{"compound": "orthorhombic YF₃(111) deposited on cubic TiNiSn(110)", "method": "ML-r2SCAN+rVV10", "remark": "this method failed a lab check", "W_sep [J m-2]": 1.28}
{"compound": "amorphous Ti15Se60Te25", "method": "ML-r²SCAN", "remark": "a learned potential made the glass", "static dielectric constant ε_0": 20.3}
{"compound": "barium zirconium sulfide (Ba₃Zr₂S₇)", "space_group": "C2", "system": "vacant barium site", "method": "ML-HSE06", "remark": "further charges may be stable", "(-1/0) CTL above the VBM [eV]": 0.51}
{"compound": "AlGaAs₂(001) with a VPt₂ overlayer", "method": "ML-r²SCAN", "interfacial energy [J m-2]": 0.69}